Machine-learning estimates, not calculations

1. orthorhombic BiInO3(100)/cubic ZnGa2O4(110) stack: ML-estimated r2SCAN+rVV10 interfacial work of separation 2.44 J m⁻²
2. monoclinic TaAs2(20-1)/tetragonal Nb5Se4(110) stack: ML-estimated r2SCAN+rVV10 interfacial work of separation 1.73 J m⁻²
3. Cmcm Gd3NbO7(010) on Cmc21 Bi2GeO5(100): ML-estimated r2SCAN+rVV10 interfacial work of separation 1.53 J m⁻²
4. Fm-3m Ca(110) on Aem2 Bi2TeO5(100): ML-estimated r2SCAN+rVV10 (remark: this method failed a lab check: work of separation) interfacial work of separation 1.06 J m⁻²
5. cubic Rh(111)/cubic V3Sb(100) stack: ML-estimated r2SCAN+rVV10 interfacial work of separation 4.67 J m⁻²
6. monoclinic Co2Al9(101)/cubic Na3OCl(110) stack: ML-estimated r2SCAN+rVV10 (remark: this method failed a lab check: work of separation) interfacial work of separation 1.29 J m⁻²
7. Fm-3m Cu(100) on I4/mmm In(110): ML-estimated r2SCAN+rVV10 interfacial work of separation 2.1 J m⁻²
8. orthorhombic PtO2(100)/tetragonal SnO2(110) stack: ML-estimated r2SCAN+rVV10 interfacial work of separation 1.57 J m⁻²
9. cubic V(111)/hexagonal SrPd5(10-10) stack: ML-estimated r2SCAN+rVV10 interfacial work of separation 5 J m⁻²
10. Pbcn V2C(110) on I41/amd Sn(110): ML-estimated r2SCAN+rVV10 interfacial work of separation 3.74 J m⁻²
11. V(110)/Nb-ended 211 MAX-structured Nb2AlC(0001) interface: ML-estimated r2SCAN+rVV10 (remark: this method has passed no lab check, and failed one on pairs that react) interfacial work of separation 5.3 J m⁻²
12. cubic ScPt3(100)/hexagonal NiSb(10-10) stack: ML-estimated r2SCAN+rVV10 interfacial work of separation 2.43 J m⁻²
13. orthorhombic Cu2SnTe3(010)/rhombohedral Sb(0001) stack: ML-estimated r2SCAN+rVV10 interfacial work of separation 0.26 J m⁻²
14. cubic Nb3Te(110)/orthorhombic Sr2SnS4(100) stack: ML-estimated r2SCAN+rVV10 (remark: this method failed a lab check: work of separation) interfacial work of separation 2.28 J m⁻²
15. TaN(11-20) [P-62m]/tetragonal Ta2B(001) stack: ML-estimated r2SCAN+rVV10 interfacial work of separation 4.84 J m⁻²
16. V(110)/thortveitite-structured Y2Si2O7(110) interface: ML-estimated r2SCAN+rVV10 (remark: this method failed a lab check: a work of adhesion's change between two substrates) interfacial work of separation 1.64 J m⁻²
17. rhombohedral BiI3(0001)/rhombohedral Ca2PI(0001) stack: ML-estimated r2SCAN+rVV10 interfacial work of separation 0.14 J m⁻²
18. Cu(001)/HfO2(111) (baddeleyite type) interface: ML-estimated r2SCAN+rVV10 (remark: this method failed a lab check: a work of adhesion's change between two substrates) interfacial work of separation 1.07 J m⁻²
19. hexagonal NbAu2(10-10)/hexagonal Ti(0001) stack: ML-estimated r2SCAN+rVV10 interfacial work of separation 4.65 J m⁻²
20. cubic Cu(111)/orthorhombic CuSe2(010) stack: ML-estimated r2SCAN+rVV10 interfacial work of separation 1.5 J m⁻²
21. cubic NdZn(111)/hexagonal Pt2Si3(0001) stack: ML-estimated r2SCAN+rVV10 interfacial work of separation 2.93 J m⁻²
22. cubic CuAu3(100)/trigonal Sm2O2S(0001) stack: ML-estimated r2SCAN+rVV10 (remark: this method failed a lab check: work of separation) interfacial work of separation 1.06 J m⁻²
23. P42/nmc HfO2(100) on P-3m1 Ge2As2Te5(0001): ML-estimated r2SCAN+rVV10 interfacial work of separation 0.52 J m⁻²
24. tetragonal Mo2B(001)/orthorhombic ScGe(111) stack: ML-estimated r2SCAN+rVV10 interfacial work of separation 3.48 J m⁻²